crystal  space group  case  functional  remark  result
Y4HfIn5  R-3m  -  ML-r2SCAN  -  enthalpy of formation -0.50 eV per atom
Cu2SiTc9Mo24  P4, No. 75  (101) surface plane  ML-r2SCAN  -  surface energy γ 3.04 J/m²
CoCu3Ni4Rh2O8  C2/c, No. 15  -  ML-r²SCAN+U and HSE06  -  ε∞ 7.21
interface between crystalline AlIr and a-ZrO2  -  -  ML-r2SCAN  a learned potential made the glass  work of separation W_sep without relaxation 2.95 J/m²
Tl3PbBr5  P212121  -  ML-r2SCAN  -  optical dielectric constant calculated with r2SCAN 5.11
melt-quenched amorphous SiScTiOx (Si:Sc:Ti = 58:23:19)  -  -  an ML model of a learned potential  -  mass density 2.73 g/cc
melt-quenched amorphous TiNbLaZrOx (Ti:Nb:La:Zr = 55:32:7:6)  -  -  ML-r²SCAN+rVV10  a learned potential made the glass  ΔEf -3.21 eV per atom
BaTiO3/LaScO3 on Ba0.5Pb0.5GeO3(001)  -  -  an ML model of a dielectric-dependent hybrid+SOC  this method failed a lab check  band offset CBM(LaScO3) − CBM(BaTiO3) 2.79 eV
Na2NiHfO4  C2/c, No. 15  (111) surface plane, from the bulk band edges  ML-r²SCAN+U  -  valence band maximum below the vacuum level 4.70 eV
BaSbS2F  P-1  (011) surface, from the bulk band edges  ML-r²SCAN+rVV10  -  valence band maximum below the vacuum level 5.27 eV
KTb2As6Au3Se14  P21/c, No. 14  -  ML-r²SCAN+rVV10  -  shear modulus G 13.5 GPa
Y12Tm2Te12As3S3  P2/m, No. 10  -  ML-r²SCAN+rVV10  4f levels left out  estimated electronic band gap 0.00 eV
Mg5Cr3In3  Ia-3, No. 206  -  ML-r2SCAN  -  enthalpy of formation 0.01 eV per atom
LiBe3Cd2InTe7  P-1, No. 2  -  ML-r2SCAN  -  enthalpy of formation -0.55 eV per atom
Pb7Tl3O2  Cm, No. 8  -  ML-r²SCAN+rVV10  -  bulk modulus K 32.3 GPa
Mg8Hg3OsS12  P1, No. 1  -  ML-r2SCAN  -  ε∞ 5.47
Ga0.4375In0.5625As/Al0.1875In0.8125As heterojunction, coherently strained to (001)-oriented In0.125Al0.875Sb  -  -  ML-HSE06+SOC  this method failed a lab check  band offset VBM(In0.5625Ga0.4375As) − VBM(In0.8125Al0.1875As) 0.19 eV
Ag5Zn2F12  C2/m, No. 12  -  ML-r²SCAN+rVV10  -  bulk modulus K 67 GPa
NaCrP2S6  Fdd2, No. 43  at 300 K  ML-r²SCAN+rVV10  -  lattice contribution to thermal conductivity in the isotopically pure limit 1.25 W/mK
LiLa3Mg2Ni3As6  Cm, No. 8  V_{La}^0 defect, La-rich  ML-r2SCAN  -  energy of formation 5.40 eV
Pt(001) on SrMoO4(001) (scheelite structure)  -  -  ML-r²SCAN+rVV10 with HSE06 band edges  -  Schottky barrier height for electrons 1.60 eV
NaZnH3  Pm-3m, No. 221  -  ML-r2SCAN  -  enthalpy of formation -0.06 eV per atom
Sr2ZrCo2B4Ir  R-3, No. 148  -  ML-r2SCAN  -  estimated electronic band gap 0.00 eV
VB2 on c-BN(001)  -  -  ML-r2SCAN  -  interfacial energy γ 4.34 J/m²
Au(111) contact to 1L-MoTe2  -  -  ML-r²SCAN+rVV10 with HSE06 band edges  this method failed a lab check  Schottky barrier height for electrons 0.62 eV
Ti6VZnN6  I-42d, No. 122  -  ML-HSE06  -  estimated electronic band gap 0.00 eV
InP0.5625As0.4375/GaP heterojunction, coherently strained to (001)-oriented InP  -  -  ML-HSE06+SOC  this method failed a lab check  band offset VBM(InAs0.4375P0.5625) − VBM(GaP) -0.09 eV
Ta2Sc2Zr3  I-42d, No. 122  V_{Sc}^0 defect, Sc-rich  ML-r2SCAN  -  energy of formation 2.11 eV
WSeS  P-6m2, No. 187  -  ML-r²SCAN+rVV10  -  CBM effective mass 0.45 mₑ
Mn2PtO6  Pbcn, No. 60  -  ML-r²SCAN+U and HSE06  -  ε∞ 9.2
Sr2BiSbO6  C2/m  (201) surface, from the bulk band edges  ML-r2SCAN  -  valence band maximum below the vacuum level 3.92 eV
Tl(0001) contact to 1L-BiOCl  -  -  ML-r²SCAN+rVV10  -  ideal work of separation (unrelaxed) 0.33 J/m²